Every entry in this file is a machine-learned estimate of what the listed functional would return, not a calculated or measured result. Some random noise has been added.

If you need the relaxed work of adhesion for an interface holding 6.7 atoms of carbon per square nanometre between Ir(001) and Na2O(111) (remark: this method failed a lab check: a work of adhesion's change between two substrates), ML-r2SCAN+rVV10 gives 1.40 J/m^2.
For Ni(111) on MgGa2O4(001) with 5.8e14 atoms/cm² of hydrogen where the two meet (remark: not checked against measurements), the ML-r2SCAN separation energy per unit area (after relaxation, impurity kept on the side that minimizes the energy) is 0.30 J/m^2.
For the segregation energy (negative when the best interface site is more stable than a site inside the semiconductor) for one chlorine atom in an interstitial position at the buried interface of WNi4 (relaxed from COD 1523560)-covered Si(100) (remark: an idealized interface), the ML-r2SCAN value is about -3.30 eV.
Evaluating the binding energy (positive if they attract) (between neutral defects) for a defect pair of a substitutional Al impurity at the Hf site and a substitutional Re impurity at the Zr site in ordered Hf0.5Zr0.5O2 (Pc, long-range-ordered alloy) with ML-HSE06 gives 1.6 eV.
For iron at an interstitial site sitting between the Zr5Ge3 film and the Si(100) surface (remark: an idealized interface), the segregation energy (final minus initial energy as the dopant leaves the semiconductor interior for the best interface site) at the ML-r2SCAN level of theory is -2.35 eV.
The ML-r2SCAN value of the relaxed work of separation (cost per unit area of detaching the film, with the impurity on the more favourable face) for a layer of Cu(111) on a substrate of VB(101) with a sheet density of 1.0e15 zirconium atoms per cm² sandwiched between them (remark: not checked against measurements) is about 2.76 J/m^2.
Note that the ML-r2SCAN+rVV10 relaxed separation energy per unit area for NiAl(110) bonded to Li2O(110) with 9.1e14 atoms/cm² of nitrogen in between (remark: this method failed a lab check: a work of adhesion's change between two substrates) is 2.2 J/m^2.
Modelling the vacancy-dopant cluster Bi2In2V in diamond cubic Si (remark: all defects neutral) with ML-HSE06, one finds that the cumulative binding energy is about 6.5 eV.
The entry for one phosphorus atom in place of a host Si atom at the interface between Er5Si3 and Si(111) (remark: an idealized interface) records the ML-r2SCAN segregation energy (energy change on moving the dopant from inside the semiconductor to its most stable interface site) as -1.4 eV.
If ML-r2SCAN is used for the Bi(0001)/BaO-terminated BaTiO3(001) boundary decorated with chlorine at an areal density of 5.4 nm^-2 (remark: not checked against measurements), the resulting relaxed adhesion energy (work per area to split the interface, minimized over which surface keeps the impurity) is 0.7 J/m^2.
ML-r2SCAN | zinc on a host lattice site at the interface between VN and Si(110) (remark: an idealized interface) | interface segregation energy | about -1.8 eV
